# Values estimated by a neural network for possibly hypothetical materials (not simulated directly)

* Mn in No. 141, dilute solid solution of silver: ML-r2SCAN meta-GGA enthalpy of dissolution of the solute from its elemental form 0.49 eV
* alpha-W, dilute solid solution of yttrium: ML-r2SCAN meta-GGA enthalpy of dissolution of the solute from its elemental form 2.49 eV